Estimates, from a fitted model

For each compound: ML-estimated static relative permittivity; ML-estimated highest zone-centre phonon frequency [cm-1]; ML-estimated Debye temperature Θ_D [kelvin]; ML-estimated enthalpy of formation [eV/atom]; ML-estimated thermal conductivity [W/(cm K)]
Ti2PbP2O10, 26.9, 1200, 470, -2.7, 0.0194
CuReH4BrO6, 5.3, 2900, 230, -1.1, 0.0154
YTaCuO5, 19.0, 820, 430, -2.8, 0.0333
LiMg0.93Zn0.07PO4, 7.2, 1100, 680, -2.9, 0.0308
GaCuS1.05Te0.95, 11.1, 330, 270, -0.54, 0.0332
Cd2Pd3O5, 15.2, 600, 320, -0.9, 0.077
Hf0.4SrGe0.6O3, 17.9, 820, 510, -3.1, 0.0374
MnPr2CoO6, 18.1, 630, 410, -2.8, 0.0259
Zr0.96La0.04O2, 27.9, 730, 550, -3.8, 0.050
SrTi2NiO6, 54, 800, 540, -2.9, 0.0239
Mg3Nb4Cu3W6O34, 20.4, 950, 440, -2.4, 0.0226
AgBiSeWO8, 25.0, 970, 260, -1.3, 0.0092
P4/ncc MgBi2O4, 21.4, 640, 270, -1.7, 0.0207
SrHf0.7Ti0.3O3, 48.2, 810, 480, -3.6, 0.0366
Ag3LuS3, 14.9, 290, 190, -0.9, 0.00488
GeSb0.12V3.88S8, 13.4, 460, 380, -1.0, 0.0206